Neural-network predictions for materials that may not exist:

formula	space group	method	fraction of incident sunlight absorbed by an opaque specimen [%]
intermetallic Y₂InNb₇	P4̄m2, No. 115	ML-DFT-r2SCAN	37.0
intermetallic CoCu₃Al₆	P3̄m1, No. 164	ML-DFT-r2SCAN	43.4
PtPd₃LuB (platinum palladium lutetium boride)	P3m1, No. 156	ML-DFT-r2SCAN	41.6
BiCdMg₂SmAsO₅	P1, No. 1	ML-DFT-r2SCAN	75.9
intermetallic Ca₃Ag₁₁	Immm, No. 71	ML-DFT-r2SCAN	20.4
Ru₂As₉ (ruthenium arsenide)	P2₁/c, No. 14	ML-DFT-r2SCAN	56.7
ZrPt2Co2	Cmc21	ML-DFT-r2SCAN	41.6
V₁₂InAs₃ (vanadium indium arsenide)	Pmmm, No. 47	ML-DFT-r2SCAN	37.6
Rh12Bi	I4/mmm	ML-DFT-r2SCAN	21.2
intermetallic Ca₆Au₅Ga	P4₃32, No. 212	ML-DFT-r2SCAN	29.7
intermetallic MgHfIrCu	F4̄3m, No. 216	ML-DFT-r2SCAN	41.4
Al₃Ga₆Sn₄Ge₉Au₂	P1, No. 1	ML-DFT-r2SCAN	46.8